Ag2SbO4 (P4122)
functional: ML-r2SCAN meta-GGA
lower limit of lattice thermal conductivity: 0.86 W m-1 K-1

La4Al (I4/m)
functional: ML-r2SCAN meta-GGA
remark: probably metallic, and in good metals electrons carry most of the heat
lower limit of lattice thermal conductivity: 0.357 W m-1 K-1

Ce3Cu2ReSb12 (C2/c)
functional: ML-r2SCAN meta-GGA
remark: probably metallic, and in good metals electrons carry most of the heat
lower limit of lattice thermal conductivity: 0.508 W m-1 K-1

BaSr2MgPd (P4/mmm)
functional: ML-r2SCAN meta-GGA
remark: probably metallic, and in good metals electrons carry most of the heat
lower limit of lattice thermal conductivity: 0.334 W m-1 K-1